crystal & symmetry & case & functional & defect formation enthalpy ΔHf [eV] \\
\hline
Be4SSe3 & P-43m & neutral S vacancy, S-rich & ML-r²SCAN+rVV10 & 5.44 \\